Estimates for ideal, clean interfaces

Crystal	Theory	Remark	Result
titanium trisulfide (10$\bar{1}$) covered by KNdTe$_{2}$ (10$\bar{1}$4)	ML-predicted r2SCAN+rVV10	-	separation work 0.58 J m-2
rhodium (001)/C54-type titanium disilicide (001) stack	ML-predicted r2SCAN+rVV10	this method has passed no lab check, and failed one on pairs that react	ideal work of separation (W$_{sep}$) 5.34 J m-2
gold (111) covered by TaRu (101)	ML-predicted r2SCAN+rVV10	-	separation work 3.44 J m-2
F-43m CuI(100) on P212121 BaGeO3(001)	ML-predicted r2SCAN+rVV10	-	separation work 0.53 J m-2
ScNiSb (110) covered by NiMnSb (100)	ML-predicted r2SCAN+rVV10	this method failed a lab check: work of separation	separation work 2.57 J m-2
Mo(110) on Si3N4(10−10) (α-silicon nitride structure)	ML-predicted r2SCAN+rVV10	this method failed its lab check	ideal work of separation (W$_{sep}$) 3.26 J m-2
zinc aluminum selenide (100) covered by iron disulfide (100)	ML-predicted r2SCAN+rVV10	-	separation work 0.54 J m-2
cubic zirconia (110) covered by lithium antimonide (110)	ML-predicted r2SCAN+rVV10	-	separation work 1.58 J m-2